a-Nb0.8Ca0.2O1.6N0.4/GaN | ML-r2SCAN with hybrid band edges (remark: a learned potential made the glass; this method failed a lab check) | electron barrier 0.59 eV
InxGa1−xP (x = 0.375)/MgS heterojunction, pseudomorphic on AlAs0.75P0.25(001) | ML-HSE06 + SOC (remark: this method failed a lab check) | electron barrier from the first layer into the second 0.35 eV